Estimated by a model fitted to DFT

When orthorhombic platinum silicide (101) deposited on tetragonal silver indium sulfide (101) is calculated with ML-r²SCAN+rVV10 (remark: this method failed a lab check: work of separation), the work of separation is 1.21 J m-2.
We ran ML-r²SCAN+rVV10 on cubic tantalum nitride (100) deposited on cubic gallium arsenide (110) (remark: this method failed a lab check: work of separation) and found that its work of separation is 1.21 J m-2.
We ran ML-r²SCAN+rVV10 on R-3 In6WO12(12-3-1) on P42/mnm NiF2(110) and found that its work of separation is 1.08 J m-2.
When body-centered cubic vanadium(110) deposited on orthorhombic LaRh(010) is calculated with ML-r²SCAN+rVV10, the work of separation is 2.84 J m-2.
When P3121 Te(10-10) on R-3m RbLuO2(0001) is calculated with ML-r²SCAN+rVV10, the work of separation is 0.44 J m-2.
When face-centered cubic palladium(110) deposited on cubic BaMoO3(100) is calculated with ML-r²SCAN+rVV10, the work of separation is 2.23 J m-2.
When cubic YZn(111) deposited on trigonal hafnium ditelluride (0001) is calculated with ML-r²SCAN+rVV10, the work of separation is 1.29 J m-2.
When Fm-3m Th(100) on I41/a ZrGeO4(001) is calculated with ML-r²SCAN+rVV10 (remark: this method failed a lab check: work of separation), the work of separation is 3.21 J m-2.